Surrogate-model predictions for possibly hypothetical materials:

When Y0.5Bi0.5ScO3/La0.5Bi0.5InO3 on PrScO3(001) is calculated with an ML model of a dielectric-dependent hybrid+SOC (remark: this method failed a lab check), the valence-band offset (Y$_{0.5}$Bi$_{0.5}$ScO$_3$ minus La$_{0.5}$Bi$_{0.5}$InO$_3$) is 0.08 eV. We ran ML-RPBE on a (013)-oriented GdMgGaO$_4$ surface in Pnma and found that its CH$_3$ adsorption energy (RPBE) is 1.13 eV. We ran ML-r2SCAN on Mg$_3$TaInO$_6$ in P$\bar{1}$ and found that its low-frequency dielectric constant is 24.7. We ran ML-r2SCAN on a (041)-oriented Mg$_2$Ag$_5$In surface in Pbam and found that its WF is 4.28 eV. We ran ML-r2SCAN+rVV10 on Pb(111) deposited on rock salt-type NaF(110) (remark: this method failed a lab check) and found that its interfacial work of separation is 0.34 J m⁻². When LiCa$_2$ICl$_4$ in C2/m is calculated with ML-r2SCAN+rVV10, the CBM effective mass is 0.88 m0. When SrS(100)/BaF$_2$(111) is calculated with ML-r2SCAN+rVV10 (remark: this method failed a lab check), the interfacial work of separation is 0.56 J m⁻². We ran ML-r2SCAN with HSE06's shift on amorphous Hf61Lu21Sr18 oxide (remark: a learned potential made the glass; this method failed a lab check) and found that its predicted Tauc gap energy E$_T$ is 5.48 eV. We ran ML-r2SCAN+rVV10 with HSE06 band edges on the CdSnP$_2$(110)/Al$_4$C$_3$(0001) interface and found that its valence-band offset (CdSnP$_2$ minus Al$_4$C$_3$) is -0.05 eV. When PdTe$_2$(0001) on 6H SiC(0001)B is calculated with ML-r2SCAN+rVV10 with HSE06 band edges (remark: this method failed a lab check), the Schottky barrier height for electrons is 1.49 eV. When Mo21Au3SO48 in P1 is calculated with ML-r2SCAN+rVV10, the rigidity modulus is 39.9 GPa. We ran ML-r2SCAN on crystalline NbTaC$_2$ on top of a-Al$_2$O$_3$, interfacial oxygen 2 nm⁻² (remark: a learned potential made the glass; this method failed a lab check) and found that its eWF is 5.06 eV. When AgGaSeS in Cc is calculated with ML-r2SCAN+rVV10 (remark: without LO-TO splitting), the highest phonon wavenumber at q = 0 (without LO–TO splitting) is 349 cm^-1. We ran ML-r2SCAN+rVV10 with HSE06 band edges on Sb(0001) on LiYF4(112) (scheelite structure) and found that its Schottky barrier height for electrons is 4.32 eV. When ML MoSi$_2$N$_4$ on an Os(10$\bar{1}$0) electrode is calculated with ML-r2SCAN+rVV10, the work of separation without relaxation is 0.54 J m⁻². When Pm-3m ThTe(110) on P63/mmc GaS(0001) is calculated with ML-r2SCAN+rVV10 with HSE06 band edges (remark: this method failed a lab check), the Schottky barrier height for electrons is 0.61 eV.